Machine-learning estimates for real and hypothetical materials.

ML-r2SCAN+rVV10 run on monolayer WSe2 on CuZn(110) finished: work per unit area to rigidly separate the interface = 0.56 J m⁻²
ML-HSE06 with spin–orbit coupling run on Si0.59375Ge0.28125Sn0.125/Ge0.6875Si0.3125 heterojunction, coherently strained to (001)-oriented Al0.3125Ga0.6875As (remark: this method failed a lab check) finished: conduction-band offset (second layer minus the first layer) = 0.13 eV
ML-r²SCAN run on Cu3Zr/amorphous SiO2 interface (remark: a learned potential made the glass) finished: unrelaxed Wad = 1.07 J m⁻²
ML-r2SCAN+rVV10, quasi-harmonic to first order run on Ba3Sb2P4 (Cc) finished: αV/3 at 300 K (r2SCAN) = 13.6 ppm/K
ML-r2SCAN on a learned potential's paths run on Sc2Ag2Zn15 (#166), V_Ag migration, path: the easiest finished: barrier height for migration = 1.09 eV
ML-r2SCAN+rVV10 run on IrSi(010)/RuAl(110) interface (remark: this method failed a lab check) finished: W_sep = 4.19 J m⁻²
ML-r2SCAN with HSE06 band edges run on K4(H2As2O7)2·H2O (#15), Y replacing K, at the chemical potential limit most favorable to the defect (remark: further charges may be stable) finished: formation energy with the Fermi level at midgap = 2.14 eV
an ML model of the study of a defect (r2SCAN, against HSE06's band edges) run on Ge3SiO8 (P-43m), interstitial Ne (remark: further charges may be stable) finished: defect formation energy E_f (EF at midgap, most favorable chemical potentials) = 0.75 eV
ML-r2SCAN+rVV10 run on amorphous Ta42Zr38La20 oxide (remark: a learned potential made the glass) finished: formation energy = -3.45 eV atom⁻¹
ML-HSE run on Zr5Ta2ZnSi2O20 (#122) finished: electronic contribution to the dielectric constant = 4.27
ML-r²SCAN run on Ag3GaSnO5 (#36) (remark: without LO-TO splitting) finished: highest optical phonon frequency at Γ = 705 cm⁻¹
ML-r²SCAN run on LaHf/amorphous SiO2 interface (remark: a learned potential made the glass; this method failed a lab check) finished: Φm,eff = 3.12 eV